A fitted model's guesses (not simulated directly)

ML-r2SCAN+rVV10 run on Ca2Ag2WSe6 (C2/c, No. 15), (001) face, from the bulk band edges finished: IP = 5.41 eV
ML-HSE06 run on Tl2NpF6 (C2/c, No. 15), (100) face, from the bulk band edges finished: IP = 6.36 eV